# ML estimates for known or invented materials (not simulated directly)

We ran ML-r2SCAN+rVV10 on single-layer WSi₂N₄ on a TiSe₂ electrode and found that its unrelaxed W_sep is 0.29 J/m2. We ran ML-r2SCAN+rVV10 on monolayer ZrS3 on Nb(110) and found that its unrelaxed W_sep is 5.96 J/m2. When single-layer PtS₂ on an Ag(100) electrode is calculated with ML-r2SCAN+rVV10, the unrelaxed W_sep is 0.91 J/m2. When single-layer BiOCl on a W(110) electrode is calculated with ML-r2SCAN+rVV10, the unrelaxed W_sep is 0.63 J/m2. We ran ML-r2SCAN+rVV10 on monolayer antimonene on Zn(0001) and found that its unrelaxed W_sep is 0.47 J/m2. We ran ML-r2SCAN+rVV10 on single-layer ZrNCl on an In(001) electrode and found that its unrelaxed W_sep is 0.29 J/m2. When single-layer GaS on a TiSe₂ electrode is calculated with ML-r2SCAN+rVV10, the unrelaxed W_sep is 0.25 J/m2. We ran ML-r2SCAN+rVV10 on single-layer HfSe₂ on a Sn(101) electrode and found that its unrelaxed W_sep is 0.39 J/m2. We ran ML-r2SCAN+rVV10 on single-layer MoSSe (S side down) on an Ir(110) electrode and found that its unrelaxed W_sep is 1.93 J/m2. We ran ML-r2SCAN+rVV10 on single-layer SnSe on a Ta₂Se electrode and found that its unrelaxed W_sep is 0.38 J/m2. When single-layer BiOBr on an Au(110) electrode is calculated with ML-r2SCAN+rVV10, the unrelaxed W_sep is 0.45 J/m2. We ran ML-r2SCAN+rVV10 on single-layer α-In₂Se₃ (tetrahedral In down) on a Rh(110) electrode and found that its unrelaxed W_sep is 2.82 J/m2.